## Au(111) on Y2O3(110) (bixbyite structure)
ML-r2SCAN+rVV10 results
remark: this method failed a lab check
work of separation: 0.98 J/m²

## calcium metaphosphate in Cc, N incorporated on the O sublattice (N_O)
ML-DD-RSH-CAM results
remark: further charges may be stable
transition level above valence band (+1/0): 2.18 eV